Learned estimates of DFT results for known or invented materials (not calculations).

| crystal | symmetry | system | theory | remark | result |
|---|---|---|---|---|---|
| Ge3SSc6Se2 | F222 | - | ML-DFT (r2SCAN) | - | predicted energy band gap 0.00 eV |
| Re(0001)/Ba3Nb2O8(01-12) interface | - | - | ML-r²SCAN+rVV10 with HSE06 band edges | this method failed a lab check | ΦBn 2.10 eV |
| Ba2MoNiO6 | Fm-3m | vacancy-mediated oxygen self-diffusion, ion charge: -2, path: the easiest | ML-r²SCAN+U on a learned potential's paths | - | migration energy 1.41 eV |
| CrNaP2S6 | P2/c | (100) face, from the bulk band edges | ML-r²SCAN+rVV10 | - | ionisation energy 6.31 eV |